ML estimates (not first-principles results):

Formula & Space group & Functional & Result \\
\hline
V₂FeCsO₇ & P2/c, No. 13 & ML-HSE06 & high-frequency dielectric constant 3.7 \\
Ti₃SiO₆ & P2₁2₁2₁, No. 19 & ML-r2SCAN+U and HSE06 & high-frequency dielectric constant 5.2 \\
CuNdGeO₄ & Pnc2, No. 30 & ML-r2SCAN & high-frequency dielectric constant 4.2 \\
Mg₁₀SbP₂₉Se₇ & Pc, No. 7 & ML-r2SCAN & ε_elec from r2SCAN 7.6 \\
FeInAl₂O₆ & R3̄, No. 148 & ML-r2SCAN+U and HSE06 & high-frequency dielectric constant 3.8 \\
Mo₂Sr₅N₇ & P1̄, No. 2 & ML-r2SCAN & high-frequency dielectric constant 5.3 \\
K2ZnGa4PbO10 & Fdd2 & ML-r2SCAN & ε_elec from r2SCAN 3.4 \\
V₂CrCsO₇ & P2/c, No. 13 & ML-HSE06 & high-frequency dielectric constant 4.2 \\